# Machine-learning estimates for materials that may not exist

ML-r²SCAN+rVV10 predicts that Cs₁₀B₇TeSe₂₂ (P2₁/c, monoclinic) (remark: without LO-TO splitting) has a highest optical phonon frequency at Γ of 741 cm^-1. ML-r²SCAN gives the ditungsten boride/AlGaN₂ (10-10) metal-semiconductor junction an interface energy of 2.64 J m-2.